(0001)-oriented Gd3GaO6 surface in R-3, no. 148 by ML-r²SCAN -> estimated forbidden gap width at the crystal surface 3.12 eV
(011)-oriented AuSbS2 surface in P-1, no. 2 by ML-r²SCAN+rVV10 -> estimated forbidden gap width at the crystal surface 1.28 eV
(110)-oriented BaSnOF4 surface in Pbcm, no. 57 by ML-r²SCAN -> estimated forbidden gap width at the crystal surface 3.83 eV
(101)-oriented CuZn2KS4 surface in I-42m, no. 121 by ML-r²SCAN -> estimated forbidden gap width at the crystal surface 0.32 eV
yttrium orthovanadate (YVO4) in P2/c, no. 13, (001) slab by ML-r²SCAN -> estimated forbidden gap width at the crystal surface 2.55 eV
(010)-oriented Sr2Po3O8 surface in C2/m, no. 12 by ML-r²SCAN -> estimated forbidden gap width at the crystal surface 2.35 eV
AcLaLu2O6 in P4/nbm, (100) surface by ML-r²SCAN -> estimated forbidden gap width at the crystal surface 3.35 eV
(110)-oriented Li4Cu2AgHg2BiTe7 surface in I-4, no. 82 by ML-r²SCAN+rVV10 -> estimated forbidden gap width at the crystal surface 0.51 eV
Ca(OH)Cl in P63mc, (10-10) surface by ML-r²SCAN+rVV10 -> estimated forbidden gap width at the crystal surface 5.32 eV
La2MgZrO6 in P21/c, (010) surface by ML-r²SCAN+U -> estimated forbidden gap width at the crystal surface 3.68 eV
(10-1)-oriented AgPdCl6 surface in P-1, no. 2 by ML-r²SCAN -> estimated forbidden gap width at the crystal surface 0.28 eV
(010)-oriented BaO3 surface in Pbcn, no. 60 by ML-r²SCAN -> estimated forbidden gap width at the crystal surface 2.31 eV